Q: What does ML-r2SCAN give for a neutral Ge vacancy in Sr3Ge4 (Immm) (Ge-rich)?
A: The E_form is 0.95 eV.

Task: estimate the ML-r2SCAN result for the neutral Ba vacancy in Ba2CaSe3 (P-3m1, #164) (Ba-rich chemical potentials).
Answer: E_form 7.09 eV

Q: What does ML-r2SCAN give for the neutral Tb vacancy in Tb2Tc3Ga (R-3m, #166) (Tb-rich chemical potentials)?
A: The E_form is 3.17 eV.

Task: estimate the ML-r2SCAN result for the neutral C vacancy in N2SnC (P6_3/mmc, #194) (C-rich chemical potentials).
Answer: E_form 1.30 eV

Q: What does ML-r2SCAN give for a neutral Pd vacancy in Ca3Pd2Zn4 (C2/m) (Pd-rich)?
A: The E_form is 1.85 eV.

Task: estimate the ML-r2SCAN result for the neutral Ti vacancy in OAu4Ti2 (I4/mmm, #139) (Ti-rich chemical potentials).
Answer: E_form 2.39 eV

Task: estimate the ML-r²SCAN+rVV10 result for the neutral S vacancy in Zn4BeS5 (R3, #146) (S-rich chemical potentials).
Answer: E_form 3.69 eV

Task: estimate the ML-r2SCAN result for a neutral N vacancy in KBa3Mg9Ti3N15 (Cm) (N-rich).
Answer: E_form -0.04 eV

Q: What does ML-r2SCAN give for the neutral O vacancy in Rb3SiO4 (C2/c, #15) (O-rich chemical potentials)?
A: The E_form is 0.74 eV.

Task: estimate the ML-r2SCAN result for the neutral Al vacancy in TiAg2Al5 (Pmma, #51) (Al-rich chemical potentials).
Answer: E_form 0.85 eV

Q: What does ML-r2SCAN give for a neutral O vacancy in BaCa2O3 (P-3m1) (O-rich)?
A: The E_form is 6.44 eV.

Task: estimate the ML-r²SCAN+U result for the neutral Ni vacancy in Ca4Ni3O8 (I4/mmm, #139) (Ni-rich chemical potentials).
Answer: E_form 3.24 eV

Task: estimate the ML-r2SCAN result for the neutral S vacancy in silicon disulfide (P3_221, #154) (S-rich chemical potentials).
Answer: E_form 2.31 eV

Q: What does ML-r2SCAN give for the neutral Cu vacancy in L12 Cu3Zn (Cu-rich chemical potentials)?
A: The E_form is 0.94 eV.

Task: estimate the ML-r2SCAN result for the neutral S vacancy in KSr4SiS4 (Ccce, #68) (S-rich chemical potentials).
Answer: E_form 5.11 eV

Q: What does ML-r2SCAN give for the neutral Te vacancy in CuTi5Te10 (Cm, #8) (Te-rich chemical potentials)?
A: The E_form is 1.98 eV.

Q: What does ML-r2SCAN give for the neutral O vacancy in Ca3Nb7O20 (C2/c, #15) (O-rich chemical potentials)?
A: The E_form is 5.19 eV.

Task: estimate the ML-r²SCAN+U result for the neutral Mo vacancy in Al2MoO5 (Pnma, #62) (Mo-rich chemical potentials).
Answer: E_form 5.47 eV

Q: What does ML-r2SCAN give for a neutral N vacancy in Sc2HfN3 (I4/mmm) (N-rich)?
A: The E_form is 4.46 eV.

Q: What does ML-r2SCAN give for the neutral Fe vacancy in FeMg7 (Fm-3m, #225) (Fe-rich chemical potentials)?
A: The E_form is 0.17 eV.

Task: estimate the ML-r2SCAN result for the neutral O vacancy in Hf7Al3GeC2O5 (Cm, #8) (O-rich chemical potentials).
Answer: E_form 5.58 eV

Q: What does ML-r2SCAN give for the neutral N vacancy in Z phase (CrNbN) (N-rich chemical potentials)?
A: The E_form is 3.12 eV.

Task: estimate the ML-r2SCAN result for a neutral V vacancy in Sc3V2Si3 (P63/mcm) (V-rich).
Answer: E_form 2.48 eV

Q: What does ML-r2SCAN give for the neutral Cu vacancy in Cu2In2Te3S (C2, #5) (Cu-rich chemical potentials)?
A: The E_form is 0.20 eV.